Estimated by a model fitted to DFT

{"compound": "monoclinic HfO2", "system": "complex of In at a site normally held by Hf and one Be atom in an interstitial position at nearest-neighbour separation", "method": "surrogate HSE06", "binding energy of the pair in charge state -3 [eV]": 0.07}
{"compound": "wurtzite GaN", "system": "complex of the N_i defect and the Li interstitial at nearest-neighbour separation", "method": "estimated HSE06", "association energy for Li_i(+1) + N_i(-1) → Li_i–N_i(0) [eV]": 1.4}
{"compound": "α-Al2O3", "system": "single Li atom replacing Al and one Nb atom in place of a host Al atom on neighbouring sites", "method": "ML-estimated HSE06", "fixed-charge binding energy (q = 0) [eV]": 2.17}